A fitted model's guesses for possibly hypothetical materials.

ML-HSE06, of the electrons alone, at long wavelengths run on Sr₂Al₂O₅ in Pbca, orthorhombic finished: refractive index = 1.7
ML-r2SCAN meta-GGA run on La₅NbGaCoN₈ in P4mm, tetragonal finished: spin polarisation at Fermi level = -45 %
ML-r2SCAN meta-GGA run on RaTiO₃ in P2₁/m, monoclinic finished: vibrational free energy (1000 K) = -285 meV/atom
ML-r2SCAN meta-GGA run on Ca₃La₃VIrRh₄ in Cmmm, orthorhombic finished: least unscreened plasma energy over polarisations = 2.0 eV
ML-r2SCAN meta-GGA run on La₂Cu₁₃Si₆Ir in C2/m, monoclinic finished: lead of parallel spins over the best other order = 0 meV per magnetic atom
ML-r2SCAN+rVV10 run on Zn2CdO2Br2 in C2/m, at 300 K finished: frequency below which heat is carried (90%) = 171 cm-1
ML-r2SCAN+U shifted to the HSE06 gap run on SrNiP₂O₇ in C2, monoclinic finished: Abbe number = 67
ML-HSE06 hybrid DFT run on RbHoSe₂ in P6₃/mmc, hexagonal finished: reflectance below the gap = 0.14
ML-r2SCAN+U run on MnAlTi(PO₄)₃ in R3c, rhombohedral finished: electron density of states mass = 23 m_e
ML-r2SCAN+rVV10 run on Ba₁₀Ni₂Bi₁₃Sb₆ in P4mm, tetragonal finished: universal anisotropy index = 0.5
ML-r2SCAN meta-GGA run on Ba₄Al₆O₁₂S in I-43m, cubic finished: highest polar longitudinal frequency = 952 cm-1
ML-r2SCAN meta-GGA run on Ca₃Sn₂Ge₄ in C2/m, monoclinic finished: interband ε2 (1.5 eV) = 17
ML-r2SCAN meta-GGA run on Y₄MnAu₁₂ in Im-3m, cubic finished: rms Fermi velocity = 5.5 ×10⁵ m/s
ML-r2SCAN meta-GGA run on V₂Ni₉Bi in Immm, orthorhombic finished: resistivity times mean free path = 19 ×10⁻¹⁶ Ω m²
ML-r2SCAN+rVV10 run on Ccce AuSn4(010) on Fm-3m TaN(100) finished: contact potential = 1.2 eV
ML-r2SCAN meta-GGA run on Sr₂LaAg₄ in Immm, orthorhombic finished: elastic constant (C33) = 62 GPa